Estimated by a model fitted to DFT

tetragonal SnO$_2$ [P4$_2$/mnm], interstitial hafnium (Hf$_{\mathrm{i}}$) diffusion, rutile, q=+2
functional: ML-predicted HSE06 hybrid DFT
migration barrier: 1.99 eV

monoclinic Ga$_2$O$_3$, oxygen–zinc defect pair (OGa–ZnGa)
functional: surrogate HSE06 hybrid DFT
complex binding energy (E$_F$ at midgap, positive if bound): 0.8 eV

alpha-Al$_2$O$_3$, beryllium–chlorine defect pair (BeAl–ClO)
functional: ML-estimated HSE06 hybrid DFT
remark: shallow levels aren't counted
ε(+3/+2) − E$_v$: 0.04 eV

BN [F-43m], Mo on B's site next to P on B's site
functional: surrogate HSE06 hybrid DFT
remark: shallow levels aren't counted
ε(+4/+3) − E$_v$: 0.89 eV